| formula | space group | method | Im ε_inter at ħω = 1.5 eV |
|---|---|---|---|
| Sn₄Al₃Mg₆Ca | P6₃/m, No. 176 | ML-r²SCAN | 41.1 |
| Au₂Pd₉Sb | P4/mmm, No. 123 | ML-r²SCAN | 28.5 |
| MnWYSi₂ | I-4m2, No. 119 | ML-r²SCAN | 21.5 |
| CoBi3Ga | Cmcm | ML-r²SCAN | 34.2 |
| TbIrSi3 | I4mm | ML-r²SCAN | 27.7 |
| Zr₂CN | R-3m, No. 166 | ML-r²SCAN | 2.37 |
| Zr₁₀MgLa₃O₅ | Ibam, No. 72 | ML-r2SCAN+rVV10 | 23.8 |
| BiHf2Te4 | Imm2 | ML-r2SCAN+rVV10 | 11.0 |
| Nb₅B₂S | I4/mcm, No. 140 | ML-r²SCAN | 28.1 |
| Dy2ScRh7Ge3 | I-4m2 | ML-r²SCAN | 28.2 |
| Ga₈Tb₃ | C2/m, No. 12 | ML-r²SCAN | 29.5 |
| Pd₆SbAs | P4/mmm, No. 123 | ML-r²SCAN | 32.1 |
| MnGaSi | I4/mmm | ML-r²SCAN | 9.7 |
| LaSr6Mg6 | Immm | ML-r²SCAN | 12.4 |
| In₃Cu₈Ag | R3m, No. 160 | ML-r²SCAN | 19.5 |
| AlGa₂Ba₂ | C2/m, No. 12 | ML-r²SCAN | 17.7 |
| GdNb2Al10Ru5 | Cmmm | ML-r²SCAN | 25.1 |
| Mn₃LaSi | P4/nmm, No. 129 | ML-r²SCAN | 23.5 |
| Rb₃Ni₅Sb₉Pd₁₀ | Pma2, No. 28 | ML-r2SCAN+rVV10 | 18.7 |
| AlAu₃Y₂ | P4/mmm, No. 123 | ML-r²SCAN | 18.3 |
| VIn₂Ni | Pmma, No. 51 | ML-r²SCAN | 31.5 |
| La2AuAg2 | C2/m | ML-r²SCAN | 19.9 |
| RhRu₂CaB | P4/mmm, No. 123 | ML-r²SCAN | 21.1 |
| Zn₁₅Ca₂Ge₂ | R-3m, No. 166 | ML-r²SCAN | 45.0 |
| GaErSb₂ | I-43m, No. 217 | ML-r2SCAN+rVV10 | 18.8 |
| PtZrTi₂N | P4/mmm, No. 123 | ML-r²SCAN | 23.9 |
| PtGa₁₁La | C2/m, No. 12 | ML-r²SCAN | 50.3 |
| Ga₄Zr₃Pd₂ | P4₁2₁2, No. 92 | ML-r²SCAN | 25.8 |
| SnZnSc₄ | R-3m, No. 166 | ML-r²SCAN | 21.1 |
| Zn₆IrCoSr₂ | R-3m, No. 166 | ML-r²SCAN | 15.0 |
| Al₃RuIr₂Ba₂ | Cm, No. 8 | ML-r²SCAN | 19.6 |
| Sc₄Y | I4/m, No. 87 | ML-r²SCAN | 19.8 |